Estimated by a model fitted to DFT

[estimated r2SCAN+rVV10] Ir(110) on a TiAl(110) substrate: work of separation = 5.77 J/m²
[estimated r2SCAN+rVV10] PdSb2(111) on a Sr4P2O(101) substrate (remark: this method failed a lab check: work of separation): work of separation = 1.49 J/m²
[estimated r2SCAN+rVV10] Ge(110) on a Bi2Te3(0001) substrate: work of separation = 0.38 J/m²
[estimated r2SCAN+rVV10] ZrIr3(111) on an Os(10-11) substrate: work of separation = 6.17 J/m²